Output of a DFT surrogate for known or invented materials (not first-principles results)

formula, symmetry, case, method, remark, result
MgB2 on a GaN (10-10) substrate, -, -, ML-r²SCAN with HSE06 band edges, this method failed a lab check, electron barrier 1.1 eV
Sc5Cu2SnPt6, Cmc21, (010) face, ML-r2SCAN, -, work function 4.2 eV
Mg4ZrN4, P-1, -, ML-r2SCAN, without LO-TO splitting, highest zone-center phonon 749 cm-1
C4H8I2N8Hg, P-1, -, ML-r²SCAN+rVV10, -, hole mass 4 m_e
K8Te11Pb7, I-42d, -, ML-r2SCAN, -, hole mass 1.0 m_e
Ga2SiSe, I-42d, -, ML-r²SCANh, -, formation energy -0.3 eV/atom
amorphous Mo51Zr49 oxide, -, -, ML-r²SCAN with HSE06's shift, a learned potential made the glass; this method failed a lab check, predicted Tauc gap 4.0 eV
Ba(OH)I, Pnma, "F atom occupying an O lattice site, growth conditions giving the lowest defect formation energy", ML-r²SCAN+rVV10 with HSE06 band edges, further charges may be stable, formation energy with Fermi level in mid gap 2.5 eV
Nb12Si3Sb, Fm-3, -, ML-r2SCAN, -, bulk modulus 185 GPa
"glassy Se-Sb-S (16 at.% Sb and 6 at.% S, balance Se)", -, -, ML-r2SCAN, a learned potential made the glass, static dielectric constant 14
a-SiO2/a-HfO2 heterostructure with a ternary oxide interlayer of 75 cation% Pa and 25 cation% W, -, -, ML-r2SCAN, a learned potential made the glass; this method failed a lab check; the HfO2 is largely crystalline, threshold shift -0.24 V
Cr (100) on a Bi2Te3 (0001) substrate, -, -, ML-r²SCAN+rVV10, this method failed a lab check, work of separation 1.5 J/m²
"a-SiO2/a-HfO2 interface with Bi–La oxide interlayer (cation ratio 50:50, total cation dose 3.6×10¹⁴ cm⁻²)", -, -, ML-r2SCAN, a learned potential made the glass; this method failed a lab check; the HfO2 is largely crystalline, threshold shift -0.71 V
Al4CuSnAsP5, Imm2, -, ML-r2SCAN, -, formation energy -0.5 eV/atom
ZrTaNi2Sn2, Pm, -, ML-r2SCAN, -, bulk modulus 147 GPa
CaTe, P-4m2, "(113) face, from the bulk band edges", ML-r2SCAN, -, ionization potential 5.4 eV